Neither calculated nor measured, every value below is a machine-learned model's estimate of what the named method would find. Some random noise has been added.

We report the surrogate r²SCAN segregation energy (minimum dopant energy over interface sites minus its energy within the semiconductor) for substitutional Be on the Ge site placed at the ErAs-on-Ge(110) interface (remark: an idealized interface) as -1.5 eV.
The short answer is that the surrogate r²SCAN segregation energy per dopant atom for substitutional As at the junction of Hf0.7Al0.3O1.59N0.18 and SiGe(100) (remark: an idealized interface; a learned potential made the glass) is about -0.8 eV.
Based on surrogate r2SCAN+rVV10, the interfacial work of separation for the Au(001)-on-CrB-structured TaB(101) interface carrying 6.4 C atoms per square nanometre (remark: this method has passed no lab check, and failed one on pairs that react) is estimated at 1.9 J m-2.
Surrogate HSE06 predicts the binding energy of the complex (neutral defects, isolated defects minus complex) for the bromine–hydrogen complex (Br_{S}–H_{S}) in zincblende ZnS to be 1.90 eV.
As for As at a site normally held by Si at the Pd/SiGe(110) interface (remark: an idealized interface), the dopant segregation energy (positive if the dopant prefers the semiconductor interior to every interface site) with surrogate r²SCAN comes out at -0.96 eV.
When Ni(001) on Mg-terminated cubic perovskite-structured KMgF3(001) with an amount of Cl equivalent to 0.54 ML trapped beneath the film (remark: not checked against measurements) is treated with surrogate r²SCAN, the work of separation (relaxed separated slabs minus the joined interface, per unit area, with the impurity on its preferred side) is 0.1 J m-2.
